Task: estimate the ML-DFT (r2SCAN) result for HfSiO4 covered by crystalline W3TiN4, interfacial oxygen 4.5 nm⁻² (remark: a learned potential made the glass; this method failed a lab check).
Answer: metal gate effective work function 5.03 eV

Q: What does ML-r²SCAN+rVV10 give for CuMgK7H4Br10 (P-1)?
A: The hole effective mass is 22.4 m0.

Q: What does ML-DFT (r2SCAN) give for the (101) surface of Zn3InGaN4 (Pca21)?
A: The E_vac − E_F is 4.65 eV.

Task: estimate the ML-r²SCAN+rVV10 result for the B2 HoRh (110)/PbFCl-type BaHBr (001) interface (remark: this method failed a lab check).
Answer: work of separation 0.59 J/m2

Q: What does ML-r²SCAN+rVV10 give for SnSrAs2 (R3m)?
A: The shear elastic modulus is 18.9 GPa.

Q: What does ML-HSE06 + spin-orbit coupling give for the interface of Ge with Ge0.53125Si0.46875 on Si0.71875Ge0.28125(001) (remark: this method failed a lab check)?
A: The conduction band step from Ge to Si0.46875Ge0.53125 is -0.19 eV.

Q: What does ML-r²SCAN+rVV10 give for Rh (001) deposited on SrVO3 (110) (remark: this method failed a lab check)?
A: The work of separation is 1.75 J/m2.

Q: What does ML-hybrid DFT (HSE06) give for TbBi2O4Br (P4/mmm) (remark: 4f levels left out)?
A: The predicted bandgap energy is 2.30 eV.

Task: estimate the ML-PBEsol+U result for Rb4Ce2YTeF13 (P4/nmm).
Answer: ε_∞ 3.12

Task: estimate the ML-DFT (r2SCAN) result for ScIn3 on a GaP (110) substrate.
Answer: energy per unit interface area 0.45 J/m2

Task: estimate the ML-DFT (r2SCAN) result for GaLi2B2 (R-3m).
Answer: shear elastic modulus 48.9 GPa

Task: estimate the ML-r²SCAN+rVV10 result for a neutral Ag vacancy in AgGaTeS (I212121) (Ag-rich).
Answer: energy of formation 0.58 eV

Q: What does ML-DFT (PBEsol) give for NiCo4Th2B7 (Cmcm)?
A: The resistivity ρ at 300 K is 41.3 μΩ·cm.

Task: estimate the ML-r²SCAN with HSE06's shift result for a-Zn–Si–In–W–O (13.5 at.% Zn, 12.4 at.% Si, 10 at.% In, 2.7 at.% W and 61.4 at.% O) (remark: a learned potential made the glass; this method failed a lab check).
Answer: predicted Tauc band gap 3.69 eV

Q: What does ML-DFT (r2SCAN) give for Al2O3 covered by crystalline Ca (remark: a learned potential made the glass; this method failed a lab check)?
A: The metal gate effective work function is 3.17 eV.

Q: What does ML-HSEsol give for Be4HgTe5 (I-4) (remark: without LO-TO splitting)?
A: The highest-frequency Γ mode without LO–TO splitting is 518 1/cm.

Q: What does ML-DFT (r2SCAN) give for Tb2SmAl4Zn2Si5 (P3m1)?
A: The r2SCAN plasma frequency is 4.28 eV.

Task: estimate the ML-DFT (r2SCAN) result for GeMo2O8 (Pmn21).
Answer: electron band mass 1.48 m0

Task: estimate the ML-r²SCAN+rVV10 result for a-Ba–Y–O (44.5 at.% Ba, 4.4 at.% Y and 51.1 at.% O) (remark: a learned potential made the glass).
Answer: formation energy relative to the pure elements -2.85 eV per atom

Task: estimate the ML-r²SCAN, quasi-harmonic to first order result for Ta3BAs2 (Cmcm).
Answer: mean linear thermal expansion coefficient at room temperature from r2SCAN 6.7 ×10⁻⁶ K⁻¹

Q: What does ML-DFT (r2SCAN) give for SiO2/HfO2 (amorphous, oxide dipole layer with Al/B = 75/25) (remark: a learned potential made the glass; this method failed a lab check; the HfO2 is largely crystalline)?
A: The ΔVt is 0.136 V.

Task: estimate the ML-r²SCAN on a learned potential's paths result for Ca vacancy hopping in Ca3DySi2N4F5 (Cm) (ion charge: 2, path: the easiest).
Answer: diffusion barrier 0.98 eV

Q: What does ML-DFT (r2SCAN) give for SiO2/HfO2 (amorphous, oxide dipole layer with Nb/La = 50/50) (remark: a learned potential made the glass; this method failed a lab check; the HfO2 is largely crystalline)?
A: The ΔVt is -0.374 V.

Q: What does ML-r²SCAN+rVV10 give for amorphous Si51W29Hf20 oxynitride with 50% N (remark: a learned potential made the glass)?
A: The mass density (ρ) is 6.02 g/cm3.

Q: What does ML-r²SCAN+rVV10 give for Pt7CS16 (P63mc)?
A: The electron band mass is 0.76 m0.

Task: estimate the ML-r²SCAN+rVV10 result for Ru4Ti3As4 (Pm).
Answer: predicted bandgap energy 0.00 eV

Q: What does ML-DFT (r2SCAN) give for Lu2Pb2O7 (Fd-3m) (at 300 K)?
A: The isotopically pure lattice thermal conductivity is 2.15 W m-1 K-1.

Task: estimate the ML-hybrid DFT (HSE06) result for the (001) facet of CsYSeO3Cl2 (P-1) (from the bulk band edges).
Answer: valence band maximum below the vacuum level 7.40 eV

Q: What does ML-DFT (r2SCAN) give for ZnPt2 (C2/m)?
A: The heat of formation is -0.41 eV per atom.

Task: estimate the ML-DFT (r2SCAN) result for Al3SiMoIr7 (R-3m).
Answer: plasma energy 4.09 eV

Task: estimate the ML-DFT (r2SCAN) result for Ag5Ca3F12 (P-62m) (remark: without LO-TO splitting).
Answer: highest-frequency Γ mode without LO–TO splitting 403 1/cm

Q: What does ML-r²SCAN+rVV10 with HSE06 band edges give for HfSe2 monolayer/Pd (110) (remark: this method failed a lab check)?
A: The Schottky barrier Φ_n is 0.40 eV.